Estimated by a model fitted to DFT

Al-ended Ti3AlC2(0001)–Sc(0001) interface by ML-r²SCAN+rVV10 (remark: this method has passed no lab check, and failed one on pairs that react) => work of separation (WoS) 3.1 J/m^2
perovskite GdGaO3(001) deposited on cubic La2Hf2O7(110) by ML-r²SCAN+rVV10 => work of interfacial separation 1.2 J/m^2
Sb(0001) on NiGe(111) (MnP structure) by ML-r²SCAN+rVV10 (remark: this method has passed no lab check, and failed one on pairs that react) => work of separation (WoS) 0.9 J/m^2
monoclinic Pt5Se4(001) deposited on tetragonal MnGa(001) by ML-r²SCAN+rVV10 => work of interfacial separation 2.6 J/m^2
tetragonal InBi(102) deposited on cubic ZrO2(110) by ML-r²SCAN+rVV10 (remark: this method failed a lab check: work of separation) => work of interfacial separation 0.6 J/m^2
bcc W(110) deposited on tetragonal Zr2Ni(110) by ML-r²SCAN+rVV10 => work of interfacial separation 4.7 J/m^2
fcc Au(111) deposited on L21 Co2FeAl(110) by ML-r²SCAN+rVV10 => work of interfacial separation 3 J/m^2
hexagonal Nb3S4(10-10) deposited on cubic Li3Sb(110) by ML-r²SCAN+rVV10 (remark: this method failed a lab check: work of separation) => work of interfacial separation 1.2 J/m^2